Surrogate-model predictions

When trigonal Ti3O(10-10) on an orthorhombic Fe3C(110) substrate is calculated with ML-predicted r²SCAN+rVV10, the separation work is 3.5 J/m².
When Pmmn Ag3Sn(100) on P42/mmc PtS(110) is calculated with ML-predicted r²SCAN+rVV10 (remark: this method failed a lab check: work of separation), the separation work is 1.6 J/m².